ML-r2SCAN+rVV10 predicts that NaAc3GeTe3 (space group I4132) has a hole mass of 1.04 m_e.
ML-r2SCAN+rVV10 predicts that monoclinic Au1 Cs1 P2 S7 (space group C2/c, No. 15) has a hole mass of 3.01 m_e.
ML-r2SCAN predicts that orthorhombic As4 Be3 Ge3 O6 (space group Pna21, No. 33) has a hole mass of 0.49 m_e.
ML-r2SCAN+rVV10 predicts that monoclinic B5 Fr4 K6 Li5 S15 (space group Cc, No. 9) has a hole mass of 10.1 m_e.